Learned estimates of DFT results for real and hypothetical materials (not simulated directly).

ML-RPBE run on chalcopyrite CuInTe2(110) surface finished: OH adsorption energy (RPBE) = 0.77 eV
ML-r2SCAN meta-GGA run on Zr3Te2Se2 in No. 12 finished: predicted band-gap energy = 0.00 eV
ML-r2SCAN meta-GGA run on GaCrS3(100) surface in No. 12 finished: E_surf = 0.22 J/m2
ML-r²SCAN+rVV10 run on Zr10Si48C19N23 glass (at.%, ρ = 2.530 g/cm³) (remark: a learned potential made the glass) finished: E = 185 GPa
ML-HSE06 hybrid DFT run on Ca3P2H4 in C2/m finished: predicted band-gap energy = 1.64 eV
ML-r²SCAN+rVV10 run on monolayer h-BN on a PdBi2 electrode finished: unrelaxed W_sep = 0.27 J/m2
ML-HSE06 hybrid DFT run on NaCd(HAsO4)F in No. 62 finished: ε∞ = 2.60
ML-r²SCAN+rVV10 with HSE06 band edges run on BaSnO3 (100) [Pm-3m] with a Cs2HgO2 (101) [I4/mmm] overlayer finished: barrier height for holes going from Cs2HgO2 to BaSnO3 = 0.06 eV
ML-r2SCAN meta-GGA run on Fe4P3(11-1) surface in No. 12 finished: work function = 4.78 eV
ML-r²SCAN+rVV10 with HSE06 band edges run on SiSe2 (110) [Ibam] with a ZrSiO4 (110) [I4_1/amd] overlayer, lattice match 2 finished: barrier height for holes going from ZrSiO4 to SiSe2 = -2.99 eV
ML-r²SCAN+rVV10 run on Ag2SiS3 in No. 36 finished: formation energy = -0.44 eV per atom
ML-HSE06 hybrid DFT run on GaVO4 in No. 12, H(i) (remark: further charges may be stable) finished: (+/0) CTL above the VBM = 2.51 eV